Surrogate-model predictions

P42/nmc Nb4O5(201) on R-3m RbLuO2(0001) was studied in ML-predicted r2SCAN+rVV10 (remark: this method failed a lab check: work of separation), where its work of separation equals 0.35 J/m².
Within ML-predicted r2SCAN+rVV10, hexagonal Ti(0001)/tetragonal Ni₂B(101) is found to have a work of separation of 5.32 J/m².
Within ML-predicted r2SCAN+rVV10, tetragonal AuBr(001)/tetragonal MnO₂(100) is found to have a work of separation of 0.32 J/m².
Within ML-predicted r2SCAN+rVV10, tetragonal ZrH₂(112)/orthorhombic BaBr₂(100) (remark: this method failed a lab check: work of separation) is found to have a work of separation of 0.74 J/m².
P63/mmc Ti3Al(20-21) on P-6m2 NbN(10-10) was studied in ML-predicted r2SCAN+rVV10, where its work of separation equals 4.13 J/m².
Within ML-predicted r2SCAN+rVV10, cubic TbHg(110)/tetragonal AlInAs₂(112) [zincblende (110)] (remark: this method failed a lab check: work of separation) is found to have a work of separation of 1.6 J/m².
Within ML-predicted r2SCAN+rVV10, tetragonal HfH₂(101)/cubic Pt(100) is found to have a work of separation of 4.87 J/m².
Within ML-predicted r2SCAN+rVV10, rhombohedral RbHoS₂(0001)/rhombohedral NiCl₂(0001) is found to have a work of separation of 0.19 J/m².
Within ML-predicted r2SCAN+rVV10, tetragonal NbP(001)/cubic ScNi₂(110) is found to have a work of separation of 4.73 J/m².
Within ML-predicted r2SCAN+rVV10, trigonal HfS₂(0001)/cubic Be₂C(111) is found to have a work of separation of 0.57 J/m².
monoclinic NbTe₂(101̄)/rhombohedral ZnCO₃(101̄4) was studied in ML-predicted r2SCAN+rVV10 (remark: this method failed a lab check: work of separation), where its work of separation equals 0.25 J/m².
Within ML-predicted r2SCAN+rVV10, cubic SrTiO₃(100)/monoclinic Sc₂Si₂O₇(110) is found to have a work of separation of 1.33 J/m².